Estimates for ideal, clean interfaces

| Compound | Theory | Remark | Result |
|---|---|---|---|
| rhombohedral KErTe<sub>2</sub>(10-14) with a B2 NdHg(110) overlayer | surrogate r²SCAN+rVV10 | this method failed a lab check: work of separation | work of interfacial separation 1.06 J/m2 |
| cubic AlP(110) with a tetragonal NiF<sub>2</sub>(100) overlayer | surrogate r²SCAN+rVV10 | - | work of interfacial separation 1.1 J/m2 |
| body-centered cubic Li(100) with an orthorhombic ZrSi(010) overlayer | surrogate r²SCAN+rVV10 | - | work of interfacial separation 1.92 J/m2 |
| Pb(001) on top of N-terminated Ta<sub>2</sub>N(0001) | surrogate r²SCAN+rVV10 | this method has passed no lab check, and failed one on pairs that react | work of separation (WoS) 0.8 J/m2 |
| Fm-3m Co(100) on P63mc GaN(10-10) | surrogate r²SCAN+rVV10 | this method failed a lab check: work of separation | work of interfacial separation 2.39 J/m2 |
| orthorhombic MoO<sub>3</sub>(100) with a rhombohedral NaLuS<sub>2</sub>(10-14) overlayer | surrogate r²SCAN+rVV10 | - | work of interfacial separation 0.68 J/m2 |
| cubic TbHg(111) with an orthorhombic BaAg<sub>2</sub>(011) overlayer | surrogate r²SCAN+rVV10 | - | work of interfacial separation 1.52 J/m2 |
| hexagonal Tc(0001) with an orthorhombic Pd<sub>3</sub>Te<sub>2</sub>(010) overlayer | surrogate r²SCAN+rVV10 | - | work of interfacial separation 3.07 J/m2 |
| monoclinic YTaO<sub>4</sub>(001) with a tetragonal TaO<sub>2</sub>(100) overlayer | surrogate r²SCAN+rVV10 | this method failed a lab check: work of separation | work of interfacial separation 1.63 J/m2 |
| P63/mmc ScTe(10-13) on P-3m1 SrZn2As2(0001) | surrogate r²SCAN+rVV10 | this method failed a lab check: work of separation | work of interfacial separation 1.26 J/m2 |
| tetragonal Nb<sub>3</sub>Si<sub>2</sub>(110) with a cubic RuAl(110) overlayer | surrogate r²SCAN+rVV10 | - | work of interfacial separation 4.59 J/m2 |
| tetragonal CuGaS<sub>2</sub>(101) with a β-Co(111) overlayer | surrogate r²SCAN+rVV10 | this method failed a lab check: work of separation | work of interfacial separation 1.96 J/m2 |